# ML estimates for real and hypothetical materials (not simulated directly)

- zirconium tin carbide (Zr4SnC3) in P63/mmc, #194, (20-23) slab: an ML model of the study of adsorption in HSE06 (starting from r²SCAN's structures) adsorption energy E_ads of CO calculated with the HSE06 hybrid functional -2.1 eV
- magnesium germanide (Mg6Ge5) in C2/m, #12, (20-1) slab: ML-r2SCAN r2SCAN-calculated hydrogen adsorption energy ΔE_H -0.1 eV